formula, symmetry, system, method, remark, result
CrNiRh, Imm2, (110) surface, ML-DFT (r2SCAN), -, electron work function 4.6 eV
Ru, P63/mmc, dilute Ga solute, ML-DFT (r2SCAN), -, enthalpy of solution from the pure element -0.1 eV
"orthorhombic palladium monosilicide (011)/monoclinic CaGa4O7(110) interface, fit 2", -, -, ML-r2SCAN+rVV10 with HSE06 band edges, this method failed a lab check, n-type Schottky barrier 0.6 eV
ZrAsPO7, Pa-3, -, ML-DFT (r2SCAN), -, low-frequency dielectric constant 10
NiGeSi3B28As30, Cm, -, ML-GW (G0W0@r2SCAN), -, predicted E_gap 0.9 eV
BaCaSb2O6, R3, -, ML-G0W0 with spin-orbit coupling, -, predicted E_gap 2.7 eV
CaHf2Ag(001), Cmcm, -, ML-DFT (r2SCAN), -, electron work function 3.4 eV
LiCuAl2S4, Cmc21, (131) surface, ML-r2SCAN+rVV10, -, surface energy 0.7 J/m2
amorphous Ta-Hf-O (cation ratio Ta:Hf = 53:47), -, -, ML-r2SCAN with HSE06's shift, a learned potential made the glass; this method failed a lab check, predicted Tauc gap 4.8 eV
Rh4GaSb, Cmcm, -, ML-DFT (r2SCAN), -, formation energy per atom -0.4 eV atom⁻¹
bismuth oxysulphide (Bi2O2S), C2/c, -, ML-r2SCAN and r2SCAN+rVV10, -, low-frequency dielectric constant 57
Hg0.625Zn0.3125Mg0.0625Te/CdTe on CdTe(001), -, -, ML-HSE06 + spin-orbit coupling, this method failed a lab check, conduction band offset ΔE_c (positive if lower in the first layer) 0.6 eV